Properties predicted by machine learning (not simulated directly)

| crystal | functional | work of separation without relaxation [J/m2] |
|---|---|---|
| monolayer SnS2 on Zn(0001) | ML-r2SCAN+rVV10 | 0.5 |
| ML antimony telluride contacted by rhenium(0001) | ML-r2SCAN+rVV10 | 1.8 |
| ML platinum disulfide contacted by gold(100) | ML-r2SCAN+rVV10 | 0.9 |
| ML zirconium nitride chloride contacted by rhodium(100) | ML-r2SCAN+rVV10 | 0.5 |
| monolayer phosphorene on VTe2 | ML-r2SCAN+rVV10 | 0.3 |
| ML tin disulfide contacted by tantalum carbide (100) | ML-r2SCAN+rVV10 | 1.3 |
| ML tin disulfide contacted by titanium(101̄1) | ML-r2SCAN+rVV10 | 9.0 |
| ML WSSe (S side down) contacted by iron(110) | ML-r2SCAN+rVV10 | 1.4 |